Surrogate-model predictions

* zinc-blende BAs, H at an interstitial site adjacent to one Cu atom in place of a host B atom: ML-estimated HSE06 binding energy with the Fermi level at the conduction band's bottom -0.21 eV
* In2O3 (Ia-3), Li_In–V_In complex in the -5 charge state, bixbyite: estimated HSE06 activation energy for migration 1.61 eV